Surrogate-model predictions

wurtzite GaN, single I atom replacing N as a nearest neighbour of one Mn atom in place of a host Ga atom
functional: ML-estimated HSE06
binding energy when E_F lies at mid-gap: 1.62 eV

alpha-Al2O3 [R-3c], Li on Al's site next to Mo on Al's site
functional: surrogate HSE06
binding energy of the -2 complex: 0.23 eV

bulk 2H-MoS2, Cl_S substitution paired with a Te atom occupying a S site
functional: ML-HSE06
binding energy (Fermi level at the valence band's top): 0.02 eV

rutile SnO2, F_O-Mn_i pair
functional: ML-estimated HSE06
binding energy at E_F = the conduction band's bottom: 0.18 eV

zinc-blende GaAs [F-43m], first-neighbour pair formed by the Fe-on-Ga substitution and S at a site normally held by As
functional: estimated HSE06
binding energy (attraction positive) for Fe_Ga(0) + S_As(+1) → Fe_Ga–S_As(+1): 0.23 eV

monoclinic ZrO2, Ca occupying one Zr site immediately neighbouring Li at a site normally held by Zr
functional: ML-predicted HSE06
binding energy (positive if they attract) (Ca_Zr(-2) + Li_Zr(-1) → Ca_Zr–Li_Zr(-3)): 0.51 eV

monoclinic HfO2, Cd_Hf-Fe_Hf complex
functional: surrogate HSE06
reaction energy gain for Cd_Hf(-2) + Fe_Hf(-1) → Cd_Hf–Fe_Hf(-3): -0.27 eV

zinc-blende AlAs [F-43m], Lu-on-Al substitution in the first coordination shell of an extra Fe atom between lattice sites
functional: estimated HSE06
pair binding energy at total charge 0: 0.21 eV

bixbyite In2O3, nearest-neighbor pair of an O_i interstitial and a tantalum atom occupying an indium site
functional: ML-HSE06
binding energy at E_F = the conduction band's bottom: 2.27 eV

α-quartz SiO2 [P3221], complex of the Be_Si substitutional defect and an empty Si lattice site at nearest-neighbour separation
functional: ML-HSE06
binding energy of the pair in charge state -1: 1.82 eV

rutile TiO2 [P42/mnm], K at an interstitial site directly beside the Re-on-Ti substitution
functional: estimated HSE06
binding energy (positive if they attract) (Re_Ti(-1) + K_i(+1) → Re_Ti–K_i(0)): 0.16 eV

diamond cubic Si, complex of a Ga atom occupying a Si site and a Cl interstitial
functional: ML-estimated HSE06
complex binding energy with E_F at mid-gap: 0.76 eV

cubic BAs, Ge_B-Li_i pair
functional: ML-predicted HSE06
binding energy at E_F = the conduction band's bottom: 0.09 eV

rhombohedral LaAlO3, nearest-neighbor pair of interstitial Mn and a W_Al substitution
functional: surrogate HSE06
binding energy (positive if they attract) (W_Al(+1) + Mn_i(+1) → W_Al–Mn_i(+2)): 0.57 eV

zinc-blende ZnSe, F_Se-Lu_Zn pair
functional: ML-predicted HSE06
complex binding energy for total charge 0: 1.17 eV

HfSiO4 [I41/amd], complex of zinc at a hafnium site and a V_O vacancy
functional: ML-estimated HSE06
neutral complex dissociation energy: 6.88 eV

wurtzite AlN, one Cl atom in place of a host N atom and Be on the Al sublattice on neighbouring sites
functional: ML-predicted HSE06
energy lowering upon pairing, Be_Al(-1) + Cl_N(0) → Be_Al–Cl_N(-1): 1.17 eV

4H-SiC [P63mc], F-on-Si substitution adjacent to Sc occupying one C site
functional: ML-predicted HSE06
pair binding energy for a Fermi level at the valence band's top: 1.56 eV

zinc-blende CdTe, 1NN complex of a single F atom replacing Te with a single Sn atom replacing Cd
functional: ML-predicted HSE06
equilibrium binding energy at mid-gap: 0.52 eV

rutile GeO2 [P42/mnm], C on Ge's site next to interstitial Cu
functional: ML-estimated HSE06
charge-neutral pair binding energy: 1.83 eV

germanium, interstitial N and Lu on the Ge sublattice on neighbouring sites
functional: estimated HSE06
neutral complex dissociation energy: 1.36 eV

antiferrodistortive SrTiO3, complex of a Ge_Sr substitution and a vacancy on the Sr site
functional: surrogate HSE06
pair binding energy at total charge 0: 0.34 eV

cuprite Cu2O, Nb_Cu-Cu_i pair
functional: surrogate HSE06
reaction energy gain for Nb_Cu(0) + Cu_i(0) → Nb_Cu–Cu_i(0): 1.28 eV

Si2N2O [Cmc21], P at a site normally held by N in the first coordination shell of Te on the N sublattice
functional: ML-HSE06
energy released by the reaction P_N(0) + Te_N(+1) → P_N–Te_N(+1): 0.26 eV

monoclinic Ga2O3, Mo on Ga's site next to Zr on Ga's site
functional: ML-HSE06
binding energy of the +3 complex: -0.67 eV

3C-GaP, C on P's site next to interstitial Cl
functional: estimated HSE06
reaction energy gain for C_P(-1) + Cl_i(0) → C_P–Cl_i(-1): 0.47 eV

beta-Si3N4, Mg_Si-Y_Si pair
functional: estimated HSE06
binding energy (positive if they attract) (Mg_Si(-1) + Y_Si(-1) → Mg_Si–Y_Si(-2)): -0.07 eV

rock-salt MgO, F interstitial and C substituting for O side by side
functional: ML-HSE06
energy gain upon C_O(+4) + F_i(+1) → C_O–F_i(+5): 4.02 eV

zinc-blende SiGe, 1NN complex of substitutional Sn on the Ge site with Se at a site normally held by Ge, an ordered alloy
functional: ML-estimated HSE06
neutral binding energy: 0.14 eV

h-BN [P63/mmc], In_B-Zn_B pair
functional: ML-estimated HSE06
pair binding energy for a Fermi level at the valence band's top: 0.6 eV

diamond, nearest-neighbor pair of an extra, interstitial sodium atom and silicon on the carbon site
functional: estimated HSE06
neutral-state association energy: -0.18 eV

B4 ZnO, Ag in place of one Zn atom next to a K atom at an interstitial site
functional: estimated HSE06
binding energy (attraction positive) for Ag_Zn(0) + K_i(+1) → Ag_Zn–K_i(+1): 0.34 eV